Surrogate-model predictions

* GaP (F-43m), Mn migration by the interstitial mechanism, zinc-blende, charge +3: surrogate HSE06 migration barrier 1.19 eV
* 4H-SiC, O diffusing interstitially, 2+ charge state: ML-r2SCAN migration barrier 2.94 eV
* polar orthorhombic HfO$_2$, Pd diffusing interstitially, neutral charge state: surrogate r2SCAN migration barrier 1.2 eV
* zinc blende AlAs, O diffusing interstitially, 2- charge state: surrogate r2SCAN migration barrier 2.08 eV
* zircon-type HfSiO$_4$, Nb diffusing interstitially, 5+ charge state: ML-predicted r2SCAN migration barrier 1.25 eV
* monoclinic ZrO$_2$, Sb diffusing interstitially, 1+ charge state: ML-predicted HSE06 migration barrier 2.38 eV
* TiC (Fm-3m), Lu migration by the vacancy mechanism, rock-salt, on C's site, paired with a vacancy of C: ML-predicted r2SCAN migration barrier 5.09 eV
* zinc blende ZnTe, He diffusing interstitially, neutral charge state: estimated HSE06 migration barrier 0.57 eV
* rutile TiO$_2$, F diffusing interstitially, 1+ charge state: ML-predicted r2SCAN migration barrier 1.55 eV
* Si2N2O (Cmc21), In migration by the interstitial mechanism, orthorhombic, charge +3: ML-r2SCAN migration barrier 0.96 eV
* Ge (Fd-3m), Se migration by the interstitial mechanism, diamond-cubic, charge +2: estimated HSE06 migration barrier 1.38 eV
* rock salt ZrN, migration of the Sc$_{N}$–V$_{N}$ pair: surrogate r2SCAN migration barrier 3.74 eV
* diamond-cubic C, migration of the Sr$_{C}$–V$_{C}$ pair, neutral charge state: ML-predicted r2SCAN migration barrier 9.07 eV
* zinc blende ZnSe, Mn diffusing interstitially, 2+ charge state: estimated r2SCAN migration barrier 0.57 eV
* rhombohedral TaLiO$_3$, migration of the As$_{O}$–V$_{O}$ pair, 1- charge state: ML-r2SCAN migration barrier 3.53 eV
* rutile SnO$_2$, Fe diffusing interstitially, neutral charge state: ML-estimated r2SCAN migration barrier 0.4 eV